Estimated by a model fitted to DFT

ML-estimated r²SCAN+rVV10 predicts that CaMg2N2(10-11) with a Cu(100) overlayer (remark: this method failed a lab check: work of separation) has an interface separation energy of 1.32 J/m2.

ML-estimated r²SCAN+rVV10 predicts that BaMg2P2(0001) with a MoO3(100) overlayer has an interface separation energy of 1.05 J/m2.

ML-estimated r²SCAN+rVV10 predicts that Pd(001) bonded to W2B(101) (CuAl2 type) (remark: this method has passed no lab check, and failed one on pairs that react) has a work of interfacial separation per unit area of 5.09 J/m2.

ML-estimated r²SCAN+rVV10 gives SrNbO3(010) with a LaMg(100) overlayer an interface separation energy of 2.95 J/m2.